Estimates from a network trained on simulations for real and hypothetical materials:

ML-r²SCAN gives Pu3ScK4O8(01-18) (R-3m, no. 166) a valence band maximum below the vacuum level of 1.38 eV. ML-GGA-PBEsol gives Cu2YCsOF4(011) (Pmma, no. 51) a valence band maximum below the vacuum level of 3.49 eV. ML-r²SCAN+rVV10 gives the (01-15) surface of RbGdSi(CN2)4 (R3m) a valence band maximum below the vacuum level of 5.21 eV. ML-r²SCAN+rVV10 predicts that Al2LaAsTe3(11-20) (P3m1, no. 156) has a valence band maximum below the vacuum level of 4.95 eV. ML-r²SCAN predicts that NbRu3Y12O28(30-1) (C2/m, no. 12) has a valence band maximum below the vacuum level of 5.51 eV. ML-r²SCAN predicts that the (102) surface of AgIn2I3 (Pnma) has a valence band maximum below the vacuum level of 5.26 eV. ML-r²SCAN+rVV10 predicts that HfCdAc2Te6(102) (P21/c, no. 14) has a valence band maximum below the vacuum level of 5.02 eV. ML-r²SCAN+rVV10 gives VSnNaO5(001) (P21/c, no. 14) a valence band maximum below the vacuum level of 7.05 eV.